Surrogate-model predictions

Within ML-r²SCAN+rVV10, the orthorhombic La3TaO7 (110)/tetragonal KAgO (110) interface is found to have a work of separation of 0.9 J/m².
Within ML-r²SCAN+rVV10, Fm-3m MgSe(100) on F-43m InAs(100) is found to have a work of separation of 0.4 J/m².
Within ML-r²SCAN+rVV10, the B32 LiGa (111)/monoclinic HfSe3 (001) interface (remark: this method failed a lab check: work of separation) is found to have a work of separation of 0.9 J/m².
Within ML-r²SCAN+rVV10, the cubic LaH2 (111)/cubic CdS (111)A interface (remark: this method failed a lab check: work of separation) is found to have a work of separation of 1.8 J/m².
the α-B6O (10-11)/cubic CaSe (100) interface was studied in ML-r²SCAN+rVV10, where its work of separation equals 1.5 J/m².
Within ML-r²SCAN+rVV10, the body-centered cubic W (110)/hexagonal Mo2GaC (10-10) interface is found to have a work of separation of 3.2 J/m².
Within ML-r²SCAN+rVV10, the full-Heusler Co2FeAl (110)/cubic CdS (100) interface (remark: this method failed a lab check: work of separation) is found to have a work of separation of 2.1 J/m².
Within ML-r²SCAN+rVV10, the hexagonal NbN (10-11)/antifluorite Rh2P (100) interface is found to have a work of separation of 4.8 J/m².
I4/mcm Mo5Si3(101) on P63/mmc Zr(10-10) was studied in ML-r²SCAN+rVV10, where its work of separation equals 4.4 J/m².
Pm-3m YPt3(100) on I4/mmm Ba2ZrO4(110) was studied in ML-r²SCAN+rVV10 (remark: this method failed a lab check: work of separation), where its work of separation equals 1.4 J/m².
Within ML-r²SCAN+rVV10, the cubic Fe3O4 (100)/tetragonal CaHCl (001) interface (remark: this method failed a lab check: work of separation) is found to have a work of separation of 0.3 J/m².
Within ML-r²SCAN+rVV10, Pnma Ni2Si(001) on R-3m LiPb(01-12) is found to have a work of separation of 2.3 J/m².
the tetragonal TaRu (111)/tetragonal AgGaSe2 (110) interface was studied in ML-r²SCAN+rVV10 (remark: this method failed a lab check: work of separation), where its work of separation equals 2.5 J/m².
the WC-type ZrTe (10-10)/monoclinic TaAs2 (20-1) interface was studied in ML-r²SCAN+rVV10, where its work of separation equals 0.5 J/m².
the rock-salt NbN (100)/cubic TiPtGe (110) interface was studied in ML-r²SCAN+rVV10 (remark: this method failed a lab check: work of separation), where its work of separation equals 2.4 J/m².
the rhombohedral B13C2 (0001)/cubic SrCl2 (111) interface was studied in ML-r²SCAN+rVV10 (remark: this method failed a lab check: work of separation), where its work of separation equals 0.6 J/m².
the CaF2-type NiSi2 (111)/cubic CoAl2O4 (110) interface was studied in ML-r²SCAN+rVV10 (remark: this method failed a lab check: work of separation), where its work of separation equals 1.5 J/m².
Within ML-r²SCAN+rVV10, Pm-3m FeCo(110) on C2/m TaTe2(20-1) is found to have a work of separation of 1.5 J/m².
Within ML-r²SCAN+rVV10, Pa-3 PdSb2(111) on Cmce KO(111) (remark: this method failed a lab check: work of separation) is found to have a work of separation of 0.6 J/m².
I-42d MgSiAs2(001) on F-43m GaSb(100) was studied in ML-r²SCAN+rVV10, where its work of separation equals 2.4 J/m².
the monoclinic NbAs2 (10-1)/rhombohedral InSe (0001) interface was studied in ML-r²SCAN+rVV10 (remark: this method failed a lab check: work of separation), where its work of separation equals 0.3 J/m².
the FeB-type ZrGe (010)/hexagonal close-packed Lu (0001) interface was studied in ML-r²SCAN+rVV10, where its work of separation equals 2.8 J/m².
the rhombohedral ZnPtF6 (01-12)/hexagonal AlN (11-20) interface was studied in ML-r²SCAN+rVV10, where its work of separation equals 2 J/m².
Within ML-r²SCAN+rVV10, I4/mmm Pt2Si(100) on Pa-3 RuS2(100) (remark: this method failed a lab check: work of separation) is found to have a work of separation of 1.6 J/m².
Within ML-r²SCAN+rVV10, the cubic ZrO2 (110)/trigonal GeO2 (10-11) interface is found to have a work of separation of 2.1 J/m².
R-3m NiCl2(0001) on F-43m BN(110) was studied in ML-r²SCAN+rVV10, where its work of separation equals 0.3 J/m².
I41md NbAs(001) on P6222 NbGe2(0001) was studied in ML-r²SCAN+rVV10, where its work of separation equals 4.5 J/m².
the hexagonal La (0001)/cubic SrF2 (111) interface was studied in ML-r²SCAN+rVV10 (remark: this method failed a lab check: work of separation), where its work of separation equals 0.6 J/m².
the cubic InP (110)/cubic Rb2O (111) interface was studied in ML-r²SCAN+rVV10, where its work of separation equals 0.3 J/m².
Within ML-r²SCAN+rVV10, the A15 Nb3Au (100)/cubic Rb2O (100) interface (remark: this method failed a lab check: work of separation) is found to have a work of separation of 1.4 J/m².
Within ML-r²SCAN+rVV10, the cubic Laves phase NdMg2 (111)/trigonal SrMg2Sb2 (0001) interface (remark: this method failed a lab check: work of separation) is found to have a work of separation of 1.2 J/m².
Within ML-r²SCAN+rVV10, the trigonal ZrTe2 (0001)/β-DyH2 (111) interface is found to have a work of separation of 1 J/m².